Surrogate-model predictions for materials that may not exist

amorphous Si87La13 oxynitride with 77% N; ML-r²SCAN (remark: a learned potential made the glass); static relative permittivity ε_r 10.6
BaInPt₂Zn [I-4m2]; ML-r²SCAN; ħω_p 5.01 eV
In₂Mg₃O₆ [R3], temp. 300 K; ML-r2SCAN+rVV10; isotopically pure lattice thermal conductivity 9.5 W/m-K
RbS₂SeTi [P-1], titanium antisite on the rubidium site; ML-r2SCAN+rVV10 with HSE06 band edges (remark: further charges may be stable); acceptor ionization energy (0/-1) 1.44 eV
Ti5Sn3 on AlGaN2(10-10); ML-r²SCAN; interfacial energy γ 0.14 J m⁻²
K₂NiP₂ [Cmcm], phosphorus-site germanium; ML-r2SCAN with HSE06 band edges (remark: further charges may be stable); acceptor ionization energy (0/-1) 0.84 eV
As₁₄Ca₁₀Ga₆Ge [P-1], gallium-site zinc; ML-r2SCAN with HSE06 band edges (remark: further charges may be stable); acceptor ionization energy (0/-1) 0.00 eV
ScNiSi on top of SiGe (001); ML-r²SCAN; interfacial energy γ 0.79 J m⁻²
SiScOxNy glass (Si:Sc = 85:15, O:N = 82:18); ML-HSE (remark: a learned potential made the glass); estimated E_g including tail states 4.63 eV
Zn₀.₅₆W₀.₃In₀.₁₄O₁.₆₇ glass; ML-r2SCAN+rVV10 (remark: a learned potential made the glass); Young's modulus 66 GPa
HfSn on top of BeTe (001); ML-r2SCAN with HSE06 band edges (remark: this method failed a lab check); Schottky barrier Φ_n 1.59 eV
Cu₆GeIn [Pmm2]; ML-r²SCAN; bulk modulus K 135 GPa
cubic CdSe (110)/ZrGeTe₄ (010) interface; ML-r2SCAN+rVV10 with HSE06 band edges; VBO (CdSe relative to ZrGeTe₄) -1.06 eV
MgNi₈P₂Sb₄Sr₂ [C2/m]; ML-HSE; estimated electronic band gap 0.00 eV
Ag₉Cu₆Pd₆Ru₂Zn₅ [P4/mmm]; ML-r²SCAN; shear modulus G 44.1 GPa
YGeSi [Cmcm]; ML-r²SCAN; intrinsic resistivity at 300 K 19.5 micro-ohm cm